Surrogate-model predictions

silicon, interstitial Co atom directly beside a single Pt atom replacing Si
functional: ML-predicted HSE06
neutral complex dissociation energy: 1.24 eV

3C-SiC, vacancy on the C sublattice with substitutional In on the C site as its nearest neighbour
functional: ML-estimated HSE06
remark: shallow levels aren't counted
transition level above valence band (0/-1): 2.07 eV

wurtzite ZnO (P63mc), Si on the Zn sublattice in the first coordination shell of the Cl_O substitutional defect
functional: surrogate HSE06
equilibrium binding energy at the valence band's top: -1.72 eV

monoclinic Ga2O3, Cu on Ga's site next to Ge on Ga's site
functional: ML-HSE06
binding energy (positive if they attract) (Cu_Ga(0) + Ge_Ga(+1) → Cu_Ga–Ge_Ga(+1)): 0.17 eV

monoclinic HfO2 (P21/c), interstitial Mn next to interstitial N
functional: estimated HSE06
remark: shallow levels aren't counted
transition level above valence band (0/-1): 3.5 eV

rutile GeO2 (P42/mnm), Mn at a site normally held by Ge next to Li occupying one Ge site
functional: surrogate HSE06
binding energy (attraction positive) for Li_Ge(-2) + Mn_Ge(0) → Li_Ge–Mn_Ge(-2): 1.29 eV

wurtzite GaN (P63mc), Mg occupying one Ga site immediately neighbouring a vacancy on the Ga sublattice
functional: ML-HSE06
complex binding energy, Mg_Ga(-1) + v_Ga(-2) → Mg_Ga–v_Ga(-3): -0.62 eV

Hf0.5Zr0.5O2 in hafnia's polar orthorhombic form, with Hf and Zr in alternate (001) planes, As on Hf's site next to a vacancy of Zr
functional: estimated HSE06
binding energy (positive if they attract) (As_Hf(+1) + v_Zr(-2) → As_Hf–v_Zr(-1)): 0.95 eV